ML estimates.

When Hf2Mo9Ag (space group P4/mmm) is calculated with ML-r²SCAN, the bulk modulus is 213 GPa.

When a dilute Zn impurity in cubic elemental manganese (space group P4_132, #213) is calculated with ML-r²SCAN, the heat of solution from its element is -0.2 eV.

When the triclinic C22H26N4O4(100) surface (space group P-1, #2) (from the bulk band edges) is calculated with ML-HSE, the ionization potential is 5.7 eV.

We ran ML-r2SCAN+rVV10 with HSE06 band edges on Pt3Sn(111) on top of ScN(001) and found that its electron barrier is 0.1 eV.